Neural-network predictions for possibly hypothetical materials (not calculations)

crystal	space group	method	remark	result
La3Er5Tl3Zn2Te3	Amm2	ML-DFT (r2SCAN)	-	mean interband ε″ (800–2500 nm) 26.8
tetragonal AgAsCaO$_{4}$	I-4	ML-r2SCAN shifted to the HSE06 gap	-	theoretical maximum power conversion efficiency of a 0.5 μm thick solar cell from direct absorption 0.1 %
monoclinic Tl$_{2}$PuO$_{3}$ (thallium plutonium oxide)	P2$_{1}$/c	ML-DFT (r2SCAN)	-	α$_{e}$ 18.1 Å³ per formula unit
monoclinic LaCo$_{2}$F$_{7}$ (lanthanum cobalt fluoride)	P2$_{1}$	ML-r2SCAN+U shifted to the HSE06 gap	-	birefringence at 589 nm 0.0219
tetragonal Ni-Pd-Pt compound NiPdPt$_{2}$	P4/mmm	ML-DFT (r2SCAN)	-	imaginary part of the dielectric constant at a wavelength of 633 nm 21.2
orthorhombic V-Hf-Ni compound V$_{2}$HfNi	Cmcm	ML-DFT (r2SCAN)	-	α$_{s}$ (opaque sample) 38.0 %
triclinic Cl$_{4}$CuF$_{2}$H$_{6}$N$_{2}$Si$_{10}$	P-1	ML-r2SCAN+rVV10	-	energy separation to the next conduction band of the same spin 0.37 eV
Zr6P5	C2/m	ML-DFT (r2SCAN)	-	interband part of Im ε(ω) at a photon energy of 1.5 eV 26.4
tetragonal La-Ga-In compound LaGa$_{2}$In$_{7}$	I4/mmm	ML-DFT (r2SCAN)	-	α$_{s}$ (opaque sample) 21.8 %
Ti$_{81}$Fe$_{13}$Mo$_{6}$ amorphous alloy	-	ML-DFT (r2SCAN)	a learned potential made the glass	mean coordination number 12.3
monoclinic Hg$_{2}$S$_{4}$Se	C2	ML-r2SCAN+rVV10	-	F$_{vib}$ including zero-point energy at 100 K 23.0 meV/atom
tetragonal Au$_{23}$Bi$_{3}$CuLa$_{2}$Sr$_{18}$	P4/mmm	ML-DFT (r2SCAN)	-	rms Fermi velocity ⟨v_F²⟩^(1/2) 5.10 ×10⁵ m/s
La2Y2Rh3	I213	ML-DFT (r2SCAN)	-	550 nm reflectance 52.7 %
Mg2In2Ga7Te2As9	Cc	ML-r2SCAN+rVV10	-	minimum phonon thermal conductivity 0.619 W m-1 K-1
orthorhombic As$_{5}$Br$_{3}$Mg$_{8}$Pd	Cmce	ML-DFT (r2SCAN)	-	F$_{vib}$ including zero-point energy at 298 K -24 meV/atom
CoAlCr2N4	R-3m	ML-DFT (r2SCAN)	-	F$_{vib}$ including zero-point energy at 600 K 6 meV/atom